Predictions of a model fitted to DFT for real and hypothetical materials (not calculations)

According to ML-HSE06, NaLiNbF7 (C2/c, monoclinic) has a predicted band-gap energy of 7.21 eV.

At the ML-HSE06 level, La2SeSF2 (P4mm, tetragonal) shows a predicted band-gap energy of 2.23 eV.

According to ML-HSE06+D3, Mg2MoSe3 (P-1, triclinic) has a predicted band-gap energy of 1.75 eV.

At the ML-HSE06 level, Cs4Ac3Tl4Te6Se4 (P-6m2, hexagonal) shows a predicted band-gap energy of 0.00 eV.

At the ML-HSE06 level, Ag2GaPS4 (Cm, monoclinic) shows a predicted band-gap energy of 2.00 eV.

At the ML-HSE06 level, Na6Mn2CoNi3F21 (Imma, orthorhombic) shows a predicted band-gap energy of 2.67 eV.

According to ML-HSE06, SrGeTe2 (R-3m, rhombohedral) has a predicted band-gap energy of 1.94 eV.

At the ML-evGW0 level, KRb4Tl4CrCl8 (P-1) shows a predicted band-gap energy of 3.65 eV.